{"formula": "BaSbO₂I", "sg": "Cmcm", "xc": "ML-r2SCANh", "static dielectric constant": 10.9}
{"formula": "ordered Ca₀.₂₅Sr₀.₇₅O", "sg": "Pm3̄m", "xc": "ML-PBE0", "static dielectric constant": 27.8}
{"formula": "Na₂CdSnS₄", "sg": "P2/m", "xc": "ML-r2SCAN+rVV10", "static dielectric constant": 14.6}
{"formula": "Cu(C₄H₄N₂)(SCN)", "sg": "P2₁", "xc": "ML-r2SCAN and r2SCAN+rVV10", "static dielectric constant": 4.68}
{"formula": "YFeS₃", "sg": "Pnma", "xc": "ML-DFT-r2SCAN", "static dielectric constant": 27.6}
{"formula": "Mg₂Sn₃PbSe₄S₂", "sg": "P3̄", "xc": "ML-r2SCAN and r2SCAN+rVV10", "static dielectric constant": 34.6}
{"formula": "NaTl6TeCl11", "sg": "P321", "xc": "ML-r2SCAN and r2SCAN+rVV10", "static dielectric constant": 14.8}
{"formula": "Bi₄Sn₃O₁₂", "sg": "P1̄", "xc": "ML-DFT-r2SCAN", "static dielectric constant": 31.8}
{"formula": "Ba₂MnUO₆", "sg": "Fm3̄m", "xc": "ML-r2SCAN, with HSE06's ε∞", "static dielectric constant": 22.7}
{"formula": "La₅O₂NSe₄", "sg": "C2/m", "xc": "ML-DFT-r2SCAN", "static dielectric constant": 20.5}
{"formula": "TaAsO₄", "sg": "P1̄", "xc": "ML-DFT-r2SCAN", "static dielectric constant": 19.7}
{"formula": "NiBS₂", "sg": "I4̄2d", "xc": "ML-DFT-HSE06", "static dielectric constant": 9.8}
{"formula": "NaLaTa₂O₇", "sg": "Cmc2₁", "xc": "ML-r2SCANh", "static dielectric constant": 61.2}
{"formula": "Ag₃Bi₃TiS₈", "sg": "R3̄m", "xc": "ML-r2SCAN and r2SCAN+rVV10", "static dielectric constant": 109}
{"formula": "Ru₂GaCrO₆", "sg": "P1", "xc": "ML-r2SCAN+U and HSE06", "static dielectric constant": 14.7}
{"formula": "Mg₈B₄Te₃Se₉F₄", "sg": "Pnma", "xc": "ML-DFT-r2SCAN", "static dielectric constant": 8.9}
{"formula": "YCuTeBr₂", "sg": "P3̄m1", "xc": "ML-r2SCAN and r2SCAN+rVV10", "static dielectric constant": 8.6}
{"formula": "La3AlO6", "sg": "Cmc21", "xc": "ML-DFT-r2SCAN", "static dielectric constant": 17.3}
{"formula": "PtW₅O₁₂", "sg": "P1", "xc": "ML-r2SCAN+U+rVV10 and HSE06", "static dielectric constant": 17.0}
{"formula": "MnFeCrO₄", "sg": "P4₁22", "xc": "ML-r2SCAN+U and HSE06", "static dielectric constant": 12.2}
{"formula": "In2SnS5", "sg": "P1", "xc": "ML-r2SCAN and r2SCAN+rVV10", "static dielectric constant": 9.6}
{"formula": "YSc₃(BO₃)₄", "sg": "R3", "xc": "ML-r2SCAN+U and HSE06", "static dielectric constant": 12.2}
{"formula": "NaI·H₂O", "sg": "Pmma", "xc": "ML-r2SCAN and r2SCAN+rVV10", "static dielectric constant": 5.77}
{"formula": "FrNbF₆", "sg": "R3̄", "xc": "ML-DFT-r2SCAN", "static dielectric constant": 6.10}
{"formula": "ZnNb₂F₁₂", "sg": "P1̄", "xc": "ML-r2SCAN+U+rVV10 and HSE06", "static dielectric constant": 6.16}
{"formula": "CsCuCrF₆", "sg": "Imma", "xc": "ML-r2SCAN+U+rVV10 and HSE06", "static dielectric constant": 6.9}
{"formula": "K₂TeO₃", "sg": "P3̄", "xc": "ML-DFT-r2SCAN", "static dielectric constant": 6.9}
{"formula": "Ba₂FeTeO₆", "sg": "Fm3̄m", "xc": "ML-r2SCAN+U and HSE06", "static dielectric constant": 18.1}
{"formula": "Cs3InGa2P6", "sg": "Cmme", "xc": "ML-DFT-r2SCAN", "static dielectric constant": 11.4}
{"formula": "Na₆CdSe₄", "sg": "P2", "xc": "ML-r2SCAN and r2SCAN+rVV10", "static dielectric constant": 8.5}
{"formula": "LaAg₈Al₇O₁₆", "sg": "R3̄m", "xc": "ML-r2SCANh", "static dielectric constant": 10.5}
{"formula": "ScW₂N₅", "sg": "R32", "xc": "ML-DFT-r2SCAN", "static dielectric constant": 24.3}